Task: estimate the ML-r2SCAN+rVV10 result for SnSe(100) (Pnma) covered by KF(100) (Fm3̄m).
Answer: interface dipole -0.8 eV

Task: estimate the ML-r2SCAN result for hexagonal Ca₃Sr₃Dy₂Au (P6̄2m, no. 189).
Answer: heat of formation with spin-orbit effects included -0.1 eV atom⁻¹

Q: What does ML-r2SCAN+rVV10 with HSE06 band edges give for F-43m BN(100) on 4H SiC(11-20)?
A: The ΔE_c (BN relative to SiC) is 1.5 eV.

Task: estimate the ML-r2SCAN result for rhombohedral LuAlSn₂O₃ (R3̄m, no. 166).
Answer: phonon free energy F_ph(600 K) -97 meV per atom

Task: estimate the ML-r2SCAN+rVV10 result for Im-3m Cs(110) on Pbam Ru5Si3(010).
Answer: contact potential difference Φ(Cs) − Φ(Ru₅Si₃) -2.6 eV

Q: What does ML-r2SCAN give for Li3NbO4 (Pmn21)?
A: The predicted volume deformation potential of the minimum direct band gap is -0.5 eV.

Q: What does ML-r2SCAN give for hexagonal NiV₃S₆ (P6₃22, no. 182)?
A: The energetic preference for ferromagnetism over the lowest-lying alternative ordering is -15 meV per magnetic atom.

Q: What does ML-r2SCAN give for tetragonal GaCuO₄ (I4₁md, no. 109)?
A: The mean atomic volume is 9.4 Å³/atom.